Approximate values from a learned model for possibly hypothetical materials (not calculations):

We ran ML-r²SCAN on cubic V3Cr5 in Im-3m and found that its shear modulus is 79 GPa.